Estimates, from a fitted model

# ML-estimated heat of formation [eV atom⁻¹]; ML-estimated T_m [K]; ML-estimated Debye temperature θ_D [K]; ML-estimated shear modulus μ [gigapascals]; ML-estimated maximum zone-centre phonon frequency [meV]
PrCoTe3 -0.91, 1400, 203, 27, 26
ScClO -3.34, 1800, 358, 28, 75
Rb3SeCl -1.62, 930, 159, 7.9, 19
CrH2CuO5 -1.25, 760, 364, 22, 290
Ga2Co -0.26, 1100, 411, 70, 35
Zn3Cu -0.12, 890, 332, 43, 27
calcium tetraborate -2.93, 1400, 936, 120, 160
Cd0.98Au0.02 -0.02, 590, 195, 20, 14
RbH3Cl4 -1.12, 300, 173, 4.8, 220
Na2Ir0.7Ru0.3F6 -2.37, 860, 291, 19, 77
potassium tetratitanate -3.10, 1700, 533, 55, 110
RuZn -0.07, 1600, 385, 80, 28
Y3Pt4 -1.17, 1900, 223, 40, 25
Cu8SnS6 -0.31, 1200, 269, 26, 44
Gd3C -0.32, 1600, 209, 28, 35
TlBr3 -0.58, 430, 104, 5.7, 27